* ZnS(110)/Ni5Ga3 interface: ML-r2SCAN interfacial energy σ 1.22 J m⁻²
* intermetallic Rh2FeNb (space group Fm-3m): ML-PBEsol electron-phonon resistivity at 300 K 32.2 μΩ-cm
* intermetallic MoY (space group Pmma), paired Y-on-Mo and Mo-on-Y antisites, charge: 0: ML-r2SCAN ΔE for site exchange of a nearby atom pair 2.10 eV
* gold cadmium arsenide Au5CdAs (space group P4/mmm), (112) slab: ML-r2SCAN E_vac − EF 4.85 eV
* Tl5O2Br (space group I4/mcm): ML-r²SCAN and r²SCAN+rVV10 low-frequency dielectric constant 32.3
* Ti2Cd4Sn2Pt3Se8 (space group C2/m): ML-HSE06 predicted energy band gap 0.15 eV
* intermetallic Au2HfAl (space group Fm-3m), (110) slab: ML-r2SCAN E_vac − EF 4.58 eV
* Cu2Cr3Mg6Lu11Se4S24 (space group P-1): ML-r2SCAN K0 75 GPa
* ZrO2–crystalline Cr3Be interface, with 2 interfacial O atoms per nm²: ML-r2SCAN (remark: a learned potential made the glass; this method failed a lab check) EWF 4.00 eV
* sodium thallium cadmium telluride NaTlCdTe2 (space group P1), substitutional Pb impurity at the Tl site (Pb_Tl), in the growth that favours it most: ML-r²SCAN+rVV10 with HSE06 band edges (remark: further charges may be stable) E_form (EF at midgap) 0.41 eV
* CaPd9Sb2 (space group P4/mmm): ML-r2SCAN intraband plasma frequency 2.66 eV
* intermetallic Y8Zn2InCu6 (space group C2/m): ML-r2SCAN K0 69 GPa
* CdZnS2 (space group P-4m2): ML-r2SCAN (remark: without LO-TO splitting) highest optical phonon frequency at Γ 304 cm^-1
* InAlAs (75% In)/AlAs interface, coherently strained to (001)-oriented In0.25Al0.75P: ML-HSE06 with spin–orbit coupling (remark: this method failed a lab check) band offset CBM(AlAs) − CBM(In0.75Al0.25As) 0.27 eV
* In(101) on PbF2(111) (fluorite structure): ML-r²SCAN+rVV10 with HSE06 band edges electron Schottky barrier 1.82 eV
* film of Sb(0001) on olivine-structured BeAl2O4(101): ML-r²SCAN+rVV10 with HSE06 band edges electron Schottky barrier 5.20 eV
* β-Ga2O3(010)/V3Rh interface: ML-r2SCAN interfacial energy σ 0.92 J m⁻²
* RaSi4O9 (space group P-6c2), substitutional W impurity at the Si site (W_Si): ML-r²SCAN with HSE06 band edges (remark: further charges may be stable) (+1/0) CTL above the VBM 3.65 eV
* La2Au3Sn (space group Pmm2): ML-r2SCAN intraband plasma frequency 3.61 eV
* La2ScPd3Sn4 (space group P-4m2), (113) surface: an ML model of the study of adsorption in HSE06 (starting from r²SCAN's structures) HSE06 ΔE_ads(O) -1.54 eV
* 6H-SiC(000-1)/YGa6 interface: ML-r²SCAN with HSE06 band edges (remark: this method failed a lab check) electron Schottky barrier 2.24 eV
* LaAl0.75Lu0.25O3/Ca0.5Pb0.5SnO3 interface, coherently strained to (001)-oriented NdGaO3: an ML model of a dielectric-dependent hybrid with spin–orbit coupling (remark: this method failed a lab check) band offset VBM(LaAl0.75Lu0.25O3) − VBM(Ca0.5Pb0.5SnO3) -0.61 eV
* Ni(111) on MgO(001) (rock salt structure): ML-r²SCAN+rVV10 with HSE06 band edges electron Schottky barrier 3.54 eV
* Mo2B (dimolybdenum boride) (space group I4/m), (110) slab: ML-r2SCAN E_surf 3.26 J m⁻²
* potassium sodium iridium chloride K2NaIrCl6 (space group I4/m), at 300 K: ML-r²SCAN+rVV10 κL (isotopically pure) 0.68 W/m·K
* I4/m Nb5Te4(100) on Pnma GeS(001): ML-r²SCAN+rVV10 (remark: this method failed a lab check) W_sep 0.21 J m⁻²
* Ge25P12Te17S46 glass (at.%): ML-r²SCAN+rVV10 (remark: a learned potential made the glass) Young's modulus E 19.1 GPa
* Ti6Cs2O6N3 (space group P-3), neutral missing N atom (v_N), N-rich: ML-r2SCAN energy of formation 4.73 eV
* intermetallic Hf6RhIn2 (space group Cm): ML-r2SCAN formation enthalpy -0.32 eV per atom
* CaPd4Ga8 (space group I4/mmm): ML-r2SCAN formation enthalpy -0.52 eV per atom
* orthorhombic calcium metatantalate, (201) slab, from the bulk band edges: ML-HSE06 ionization energy 7.57 eV
* SiAs4Se8 (space group P-1): ML-DD-RSH-CAM with spin-orbit coupling predicted energy band gap 1.86 eV